Rough figures, taken from calculations and perturbed at random.

In this work, the Eb (neutral pair from neutral constituents, energy cost of separating the pair) for Hf on Ga's site next to Zn on Ga's site in β-Ga2O3 (C2/m) at the approximate HSE level is about 3.9 eV.
Checked the approximate HSE Eb (neutral pair from neutral constituents, energy cost of separating the pair) for P on Se's site next to interstitial H in 2H-WSe2 (P63/mmc) and got 2.6 eV.
Turning to Ca on Hf's site next to Ta on Hf's site in monoclinic HfO2 (P21/c) (remark: the host may rearrange around Ca_Hf(0)), the approximate HSE Eb (neutral pair from neutral constituents, energy cost of separating the pair) amounts to 3.3 eV.
Method: approximate HSE; property: Eb (neutral pair from neutral constituents, energy cost of separating the pair); structure: the Cd_Ga-Sc_Ga complex in wurtzite gallium nitride (P63mc); value: about 0.1 eV.
At the approximate HSE level, the Eb (neutral pair from neutral constituents, energy cost of separating the pair) for Ca on La's site next to interstitial H in rhombohedral LaAlO3 (R-3c) is 5.13 eV.
System: the Bi_Si-H_i complex in diamond cubic silicon; functional: approximate HSE; Eb (neutral pair from neutral constituents, energy cost of separating the pair): 1.87 eV.
This section concerns the As_Si-Sc_Si complex in 4H-silicon carbide (P63mc), whose Eb (neutral pair from neutral constituents, energy cost of separating the pair) in approximate HSE is 3.28 eV.
For the Eb (neutral pair from neutral constituents, energy cost of separating the pair) of the La_Al-O_i complex in alpha-alumina (R-3c), approximate HSE yields about 1.1 eV.
In the approximate HSE description of the In_Sn-H_i complex in tetragonal rutile tin dioxide, the Eb (neutral pair from neutral constituents, energy cost of separating the pair) is 3.63 eV.
